Estimated by a model fitted to DFT

## Hf0.5Zr0.5O2 in hafnia's polar orthorhombic form, with Hf and Zr in alternate (001) planes, Cu_Hf-Fe_Hf complex
surrogate HSE06 results
remark: shallow levels aren't counted
E(-2/-3) − E_VBM: 1.89 eV